Calculated results with some random noise added

ferroelectric orthorhombic hafnium oxide, defect pair of a native oxygen interstitial and a native oxygen interstitial by approximate HSE06 -> Eb (energy released on pairing) for O_{i}^{-2} + O_{i}^{0} -> (O_{i}-O_{i})^{-2} 0.2 eV